Machine-learning estimates, not calculations

When a film of YGa2(11-20) on NbB2(0001) is calculated with estimated r2SCAN+rVV10, the work of separation is 3.76 J/m2.

We ran estimated r2SCAN+rVV10 on a film of ZrPtGe(100) on Ca(100) and found that its work of separation is 2.71 J/m2.

When a film of LaPb3(100) on LaBO3(101) is calculated with estimated r2SCAN+rVV10 (remark: this method failed a lab check: work of separation), the work of separation is 1.19 J/m2.

When P-421c Pd4Se(100) on I4/mmm Gd2BiO2(001) is calculated with estimated r2SCAN+rVV10, the work of separation is 3.46 J/m2.

We ran estimated r2SCAN+rVV10 on a film of Rh(110) on PaAs(100) and found that its work of separation is 4.42 J/m2.

We ran estimated r2SCAN+rVV10 on a film of Al(111) on Ca3BN3(110) (remark: this method failed a lab check: work of separation) and found that its work of separation is 1.22 J/m2.

When a film of TmN(100) on P(010) is calculated with estimated r2SCAN+rVV10, the work of separation is 0.7 J/m2.

We ran estimated r2SCAN+rVV10 on I4/mmm TiAl3(001) on P63/mmc V2GaC(0001) and found that its work of separation is 4.41 J/m2.